Machine-learning estimates for materials that may not exist:

Task: estimate the ML-r²SCAN+rVV10 result for hexagonal ruthenium(0001) with a hexagonal SrPd5(0001) overlayer, coincidence cell 4.
Answer: ΔΦ (SrPd5 relative to Ru) 0.1 eV

Q: What does ML-r²SCAN+rVV10 give for Fm-3m Ir(100) on I4/mmm SrGa4(112)?
A: The ΔΦ (Ir relative to SrGa4) is 1.8 eV.